A machine-learned model estimated all of the following values to approximate the stated functional; they are not calculations or measurements. Some random noise has been added.

In this work, the pair stabilization energy (energy saved by combining two neutral defects into a neutral complex) for Y on the Ga sublattice next to an extra Zr atom between lattice sites in zinc-blende GaP at the ML-estimated HSE06 level is about 0.97 eV.
The ML-estimated r2SCAN functional places the interfacial segregation energy (energy at the preferred interface site, taking the semiconductor interior as zero) for an interface between AgZn (relaxed from COD 9008800) and Si(111) containing a single Sb atom replacing Si (remark: an idealized interface) at -1.2 eV.
The ML-estimated r2SCAN functional places the segregation energy (best interface site versus semiconductor bulk, negative values favour pile-up) for the Al-on-Si substitution at the junction of TiPdGe and Si(001) (remark: an idealized interface) at -1.4 eV.
In the case of an interface between V2C (relaxed from COD 1533881) and Si(001) containing Te at a site normally held by Si (remark: an idealized interface), the dopant segregation energy (positive if the dopant prefers the semiconductor interior to every interface site) from ML-estimated r2SCAN is about -2.4 eV.
The ML-estimated HSE06 pair binding energy (energy of the isolated neutral defects minus that of the neutral pair) for the nearest-neighbour configuration of substitutional Ta on the Ge site and substitutional As on the Ge site in SiGe (F-43m) is 0.45 eV.
For the complex formed when interstitial Mn joins a complex of one vacancy and two Te on adjoining lattice sites in Ge, the interstitial detachment energy (cost of moving the added interstitial far from the cluster, all species neutral) expected from ML-estimated HSE06 is 2.5 eV.
ML-estimated r2SCAN best-site segregation energy for interstitial F in the interfacial region of ZrSi/Ge(110) (remark: an idealized interface): about -1.2 eV.
Estimated binding energy for one Au atom in place of a host Ga atom immediately neighbouring N occupying one O site in Ga2O3 (C2/m) (remark: all defects neutral) (ML-estimated HSE06): 1.57 eV.
The entry for Mg on the Si sublattice sitting between the amorphous CaO film and the Si(001) surface (remark: an idealized interface; a learned potential made the glass) records the ML-estimated r2SCAN dopant segregation energy (positive if the dopant prefers the semiconductor interior to every interface site) as -1.2 eV.
According to ML-estimated r2SCAN, the relaxed work of separation (impurity left on the energetically preferred surface) for Pd(001) on wolframite-type InTaO4(-111) with 7.0 Cl atoms per square nanometre trapped beneath the film (remark: not checked against measurements) equals about 0.01 J/m2.
The entry for a defect pair in SiGe with an interstitial Co atom next to N substituting for Si records the ML-estimated HSE06 defect binding energy (pair and separate parts all uncharged, positive means bound) as about 1.52 eV.
The ML-estimated r2SCAN functional places the segregation energy per dopant atom for one Pt atom in an interstitial position where Ir meets Si(001) (remark: an idealized interface) at about -2.5 eV.
